Throughout this document, values are a machine-learned model's estimates of what the named functional would produce, not calculations or measurements. Some random noise has been added.

In ML-predicted HSE, the interstitial trapping energy (energy before capture minus energy after, neutral charge states throughout) associated with interstitial Pd bound to the Ga2V cluster in α-germanium is 3.1 eV.
Our ML-predicted HSE estimate of the interstitial trapping energy (energy before capture minus energy after, neutral charge states throughout) for the Au interstitial trapped by the As2V complex in diamond-cubic Ge is 4.1 eV.
If you need the E_b (isolated defects minus complex) for neutral pair from neutral constituents for H on Si's site next to Na on Ge's site in zinc-blende SiGe (F-43m, an ordered alloy), ML-predicted HSE gives about 2.7 eV.
In this work, the binding energy for neutral defects (positive = bound) for Ag_i–Ca_Si in Si at the ML-predicted HSE level is about 2.6 eV.
Method: ML-predicted HSE; property: binding energy (neutral defects, positive if bound); structure: a scandium–ruthenium defect pair (Sc_Si–Ru_Si) in zinc-blende Si0.5Ge0.5 (modeled as an ordered alloy); value: about 0.79 eV.
The short answer is that the ML-predicted HSE binding energy Eb for neutral defects (positive if bound) for the F_Ge–Li_i complex in germanium is 1.7 eV.
According to ML-predicted HSE, the association energy (positive = bound) for neutral defects for a defect pair of substitutional Ta on the Si site and substitutional Ca on the Si site in zinc blende SiGe (F-43m, cubic, ordered alloy) equals 1.43 eV.
When the Al interstitial trapped by a single N4V defect in diamond-cubic Ge is treated with ML-predicted HSE, the trapping energy (energy released when the neutral cluster binds one more neutral interstitial) is 2.8 eV.
